ML-r2SCAN gives Sc4Os6CuSi [P-3m1] a shear modulus of 66 GPa. ML-LDA gives an YPd2Au8(001) slab [C2/m] a WF of 5.3 eV. ML-r2SCAN+rVV10 gives the Pd(100)/Zr3Ge(100) interface (remark: this method failed a lab check) an interfacial work of separation of 5.0 J m-2. ML-r2SCAN predicts that TlGaCr2O8 [P-3m1] (300 K) has a κL (isotopically pure) of 1.3 W/m·K. ML-r2SCAN predicts that Ba2GeB2O7 [P-421m] (300 K) has a κL (isotopically pure) of 5 W/m·K. ML-r2SCAN+rVV10 predicts that amorphous 72Ta2O5–16Nb2O5–12La2O3 (mol%) (remark: a learned potential made the glass) has a mass per unit volume of 6.9 g/cm^3. ML-PBEsol predicts that NH4Ga3F9 [P63mc] has a predicted bandgap of 0.0 eV. ML-r2SCAN+rVV10 with HSE06 band edges gives TiO2(100) (rutile type) with a Pt(111) overlayer an n-type barrier height of 0.6 eV. ML-r2SCAN predicts that the (010) surface of SrCrBS4 [P21/m] (from the bulk band edges) has an ionization potential (IP) of 5.5 eV. ML-HSE06 + spin-orbit coupling predicts that Ge/Si0.3125Ge0.6875 on GaAs(110) (remark: this method failed a lab check) has a conduction-band edge of Si0.3125Ge0.6875 above that of Ge of 0.0 eV. ML-r2SCAN+U predicts that CuRhF5 [C2/c] has a conduction-band effective mass of 7 mₑ. ML-HSE06 gives amorphous As28Ge14Te32Se26 (remark: a learned potential made the glass) a predicted gap without tail states of 1.7 eV. ML-r2SCAN with HSE06's shift gives amorphous 49.4ZrO2–20.5Al2O3–30.1SiO2 (mol%) (remark: a learned potential made the glass; this method failed a lab check) a predicted Tauc-plot optical bandgap of 5.5 eV. ML-HSE06 + spin-orbit coupling predicts that AlxGa1−xAs (x = 0.125)/AlP, coherently strained to (110)-oriented GaAs (remark: this method failed a lab check) has a conduction-band edge of AlP above that of Al0.125Ga0.875As of -0.3 eV. ML-r2SCAN, quasi-harmonic to first order predicts that Mn9Te4O8 [R3] has a r2SCAN-calculated average linear thermal expansivity at T = 300 K of 11 ppm/K. ML-r2SCAN+rVV10 gives a-Sb56P18Si19Sn7 (remark: a learned potential made the glass) a mass per unit volume of 5.2 g/cm^3. ML-r2SCAN+rVV10 with HSE06 band edges gives fluorite-type PbF2(111) with a Pt(001) overlayer an n-type barrier height of 3.2 eV. ML-r2SCAN predicts that the Ni(Zr) alloy at 500 K has a GB segregation free energy of -1.2 eV. ML-r2SCAN gives LaV4Sn2Ir3PtRh3 [R-3m] a plasma frequency ωp of 2.4 eV. ML-r2SCAN with hybrid band edges gives GaN with an amorphous Ta0.9Tm0.1O2.4 overlayer (remark: a learned potential made the glass; this method failed a lab check; 4f levels left out) a conduction-band offset ΔEc (Ta0.9Tm0.1O2.4 relative to GaN) of 1.3 eV. ML-r2SCAN gives a crystalline MoTa gate on amorphous Al2O3 (remark: a learned potential made the glass; this method failed a lab check) an effective work function (EWF) of 4.2 eV. ML-HSE06 gives a-Ge33Ga17Te25Se25 (remark: a learned potential made the glass) a predicted gap without tail states of 1.6 eV. ML-r2SCAN predicts that a Mg7Zn10As2Te14(101) slab [Fmm2] has an ionization potential (IP) of 5.5 eV. ML-r2SCAN+rVV10 gives Sc4Nb2GeC2S3 [P3m1] a plasma frequency ωp of 2.7 eV. ML-HSE06 predicts that Ba4Te3Cl2 [C2/m] has a predicted bandgap of 2.6 eV. ML-r2SCAN gives a single tin impurity atom in Ti [P63/mmc] an E_sol relative to the pure solute element of -1.1 eV. ML-r2SCAN gives Sr2LaTaN4 [Pmn21] a static dielectric constant of 13. ML-r2SCAN+rVV10 gives BaGaAsO [P63mc] a shear modulus of 33 GPa. ML-r2SCAN, from the Fermi surface gives IrFe3Co4 [R-3m] a mean plasma frequency of 5.3 eV. ML-r2SCAN predicts that the (102) surface of SbTh2GaO8 [I-42m] has a surface energy γ of 1.2 J m-2. ML-r2SCAN with HSE06 band edges predicts that the VPt2/Ge(110) metal-semiconductor junction (remark: this method failed a lab check) has an n-type barrier height of 0.6 eV. ML-r2SCAN predicts that the (10-13) surface of Nb2NSb [P63/mmc] has a WF of 4.1 eV.